Machine-learning estimates, not calculations

Fm-3m Co2MnGa(111) on Fm-3m Au(111) was studied in ML-r2SCAN+rVV10, where its work of separation equals 3.22 J/m².
a NaO (10-10)/PbS (100) junction was studied in ML-r2SCAN+rVV10, where its work of separation equals 0.86 J/m².
Within ML-r2SCAN+rVV10, a ZrW2 (110)/Ba2TiO4 (10-1) junction (remark: this method failed a lab check: work of separation) is found to have a work of separation of 1.87 J/m².
a VNi3 (101)/YbSi2 (10-11) junction was studied in ML-r2SCAN+rVV10, where its work of separation equals 3.71 J/m².
Within ML-r2SCAN+rVV10, a NbIr (110)/HfH2 (101) junction is found to have a work of separation of 3.7 J/m².
Within ML-r2SCAN+rVV10, a PdTe2 (0001)/CdBr2 (0001) [4H polytype] junction (remark: this method failed a lab check: work of separation) is found to have a work of separation of 0.27 J/m².
Within ML-r2SCAN+rVV10, Fd-3m ZrW2(110) on Pnma GdGaO3(001) (remark: this method failed a lab check: work of separation) is found to have a work of separation of 3.18 J/m².
Pbcn Mo2C(101) on P-6m2 WC(10-10) was studied in ML-r2SCAN+rVV10, where its work of separation equals 4.96 J/m².